Machine-learning estimates, not calculations

V2GaC (0001) grown on Ti3O (0001) by estimated r2SCAN+rVV10 -> separation work 5.06 J/m^2
Ir4Si5 (10-1) grown on TiAl (101) by estimated r2SCAN+rVV10 -> separation work 3.65 J/m^2
WC (10-10) grown on ZrTe2 (0001) by estimated r2SCAN+rVV10 -> separation work 0.46 J/m^2
ZrPtGe (001) grown on ScPd3 (100) by estimated r2SCAN+rVV10 -> separation work 3.36 J/m^2
I-42m Cu2CdSnTe4(001) on I4/mcm Ba3TiS5(001) by estimated r2SCAN+rVV10 -> separation work 0.72 J/m^2
WC (10-10) grown on Pt2B (0001) by estimated r2SCAN+rVV10 -> separation work 3.91 J/m^2
AlN (10-10) grown on CuInO2 (01-12) by estimated r2SCAN+rVV10 -> separation work 1.7 J/m^2
K(110) on YF3(010) (β-YF3 structure) by estimated r2SCAN+rVV10 (remark: this method failed a lab check: a work of adhesion's change between two substrates) -> ideal work of separation (W_sep) 0.4 J/m^2
BaTe2 (101) grown on GeS (100) by estimated r2SCAN+rVV10 -> separation work 0.42 J/m^2
La2Si2O7 (011) grown on Rb2S (110) by estimated r2SCAN+rVV10 -> separation work 1 J/m^2
ZrTe (10-10) grown on BaO (100) by estimated r2SCAN+rVV10 (remark: this method failed a lab check: work of separation) -> separation work 0.45 J/m^2
TbZn (110) grown on TiW (110) [bcc (110)] by estimated r2SCAN+rVV10 -> separation work 3.21 J/m^2
MgO (100) grown on LaLuO3 (100) by estimated r2SCAN+rVV10 -> separation work 0.86 J/m^2
Ca3SiO (100) grown on MgF2 (110) by estimated r2SCAN+rVV10 -> separation work 0.81 J/m^2
Ti2C (111) grown on LaPd3 (111) by estimated r2SCAN+rVV10 -> separation work 3.85 J/m^2
Pm-3m LaSn3(110) on P42/m PdS(110) by estimated r2SCAN+rVV10 (remark: this method failed a lab check: work of separation) -> separation work 2.13 J/m^2